{"compound": "triclinic CaSr3CsAs3", "space_group": "P-1, no. 2", "method": "ML-r2SCAN shifted to the HSE06 gap", "birefringence at 589 nm": 0.159}
{"compound": "hexagonal TcOsSe4", "space_group": "P-6m2, no. 187", "method": "ML-r2SCAN+rVV10 shifted to the HSE06 gap", "birefringence at 589 nm": 1.30}
{"compound": "monoclinic Zn2BaO3", "space_group": "Cc, no. 9", "method": "ML-r2SCAN shifted to the HSE06 gap", "birefringence at 589 nm": 0.028}
{"compound": "tetragonal CH3O7PrP", "space_group": "P4_3, no. 78", "method": "ML-r2SCAN+rVV10 shifted to the HSE06 gap", "birefringence at 589 nm": 0.039}
{"compound": "orthorhombic Ba2YC2O6F3", "space_group": "Pbcn, no. 60", "method": "ML-r2SCAN shifted to the HSE06 gap", "birefringence at 589 nm": 0.066}
{"compound": "Ac2Mn3Sb3O14", "space_group": "C2/m", "method": "ML-r2SCAN+U shifted to the HSE06 gap", "birefringence at 589 nm": 0.082}
{"compound": "monoclinic Nb2Sn2LaNa3O12", "space_group": "C2, no. 5", "method": "ML-r2SCAN shifted to the HSE06 gap", "birefringence at 589 nm": 0.026}
{"compound": "Ta2O5", "space_group": "C2/m", "method": "ML-r2SCAN+rVV10 shifted to the HSE06 gap", "birefringence at 589 nm": 0.227}
{"compound": "Al2W4O15", "space_group": "P21/c", "method": "ML-r2SCAN shifted to the HSE06 gap", "birefringence at 589 nm": 0.030}
{"compound": "orthorhombic AlLaBa2Te5", "space_group": "Cmc2_1, no. 36", "method": "ML-r2SCAN+rVV10 shifted to the HSE06 gap", "birefringence at 589 nm": 0.137}
{"compound": "monoclinic NbH32N42O", "space_group": "C2/m, no. 12", "method": "ML-r2SCAN+rVV10 shifted to the HSE06 gap", "birefringence at 589 nm": 0.211}
{"compound": "monoclinic ScZnCsCl6", "space_group": "P2/c, no. 13", "method": "ML-r2SCAN+rVV10 shifted to the HSE06 gap", "birefringence at 589 nm": 0.030}
{"compound": "orthorhombic ZrCoKO3", "space_group": "Cmcm, no. 63", "method": "ML-r2SCAN shifted to the HSE06 gap", "birefringence at 589 nm": 0.95}
{"compound": "monoclinic Np2URb2Se6", "space_group": "C2/m, no. 12", "method": "ML-r2SCAN+rVV10 shifted to the HSE06 gap", "birefringence at 589 nm": 0.75}
{"compound": "monoclinic MoInO4F", "space_group": "C2/m, no. 12", "method": "ML-r2SCAN shifted to the HSE06 gap", "birefringence at 589 nm": 0.040}
{"compound": "monoclinic PtAlYbF10", "space_group": "P2_1, no. 4", "method": "ML-r2SCAN shifted to the HSE06 gap", "birefringence at 589 nm": 0.0243}
{"compound": "orthorhombic HgYRbS3", "space_group": "Cmcm, no. 63", "method": "ML-r2SCAN+rVV10 shifted to the HSE06 gap", "birefringence at 589 nm": 0.186}
{"compound": "monoclinic PuCe2Tl3S6", "space_group": "C2/m, no. 12", "method": "ML-r2SCAN+rVV10 shifted to the HSE06 gap", "birefringence at 589 nm": 0.070}
{"compound": "triclinic S20H20Pd4", "space_group": "P-1, no. 2", "method": "ML-r2SCAN+rVV10 shifted to the HSE06 gap", "birefringence at 589 nm": 0.98}
{"compound": "Na2PuO2Cl4", "space_group": "C2/m", "method": "ML-r2SCAN shifted to the HSE06 gap", "birefringence at 589 nm": 0.123}
{"compound": "trigonal V2Ca4O9", "space_group": "P-3c1, no. 165", "method": "ML-r2SCAN shifted to the HSE06 gap", "birefringence at 589 nm": 0.061}
{"compound": "Mg3Mn2TiO9", "space_group": "P63/mmc", "method": "ML-r2SCAN+U shifted to the HSE06 gap", "birefringence at 589 nm": 0.085}
{"compound": "LuMoO4", "space_group": "P2/c", "method": "ML-r2SCAN+U shifted to the HSE06 gap", "birefringence at 589 nm": 0.242}
{"compound": "La2ZnIrO6", "space_group": "P21/c", "method": "ML-r2SCAN+U shifted to the HSE06 gap", "birefringence at 589 nm": 0.49}
{"compound": "monoclinic Cd6Zn2Mg2GeO12", "space_group": "C2/m, no. 12", "method": "ML-r2SCAN+U shifted to the HSE06 gap", "birefringence at 589 nm": 0.026}
{"compound": "rhombohedral CdCaSO5", "space_group": "R3m, no. 160", "method": "ML-r2SCAN shifted to the HSE06 gap", "birefringence at 589 nm": 0.0172}
{"compound": "monoclinic NdLaPo2O2", "space_group": "C2/c, no. 15", "method": "ML-r2SCAN shifted to the HSE06 gap", "birefringence at 589 nm": 1.17}
{"compound": "monoclinic Fe8Cr7Ba7Si7O44", "space_group": "C2/c, no. 15", "method": "ML-r2SCAN+U shifted to the HSE06 gap", "birefringence at 589 nm": 0.079}
{"compound": "monoclinic Hg3Rb2Cl8", "space_group": "C2/m, no. 12", "method": "ML-r2SCAN+rVV10 shifted to the HSE06 gap", "birefringence at 589 nm": 0.114}
{"compound": "orthorhombic LuTeI", "space_group": "Pmmn, no. 59", "method": "ML-r2SCAN+rVV10 shifted to the HSE06 gap", "birefringence at 589 nm": 0.35}
{"compound": "LiGe2TeSe2S", "space_group": "P21/c", "method": "ML-r2SCAN+rVV10 shifted to the HSE06 gap", "birefringence at 589 nm": 0.45}
{"compound": "SrTiNbVO8", "space_group": "R-3m", "method": "ML-r2SCAN+U shifted to the HSE06 gap", "birefringence at 589 nm": 0.089}